formula; space group; method; mean electron mass [m_e]
C8H12Cl2O; P-1; ML-r²SCAN+rVV10; 6.2
Cu4NiGe2S7; P1; ML-r2SCAN meta-GGA; 3.4
PbSnBr6; C2/m; ML-r²SCAN+rVV10; 0.79
Rb2K2GeS4; C2/c; ML-r²SCAN+rVV10; 0.45
Na2BeSiS4; Fddd; ML-r²SCAN+rVV10; 0.73
ZnAlF5; P212121; ML-r2SCAN meta-GGA; 0.55
Mg7FeO10; C2; ML-r2SCAN meta-GGA; 7.2
FeAsS3; C2/m; ML-r²SCAN+rVV10; 3.4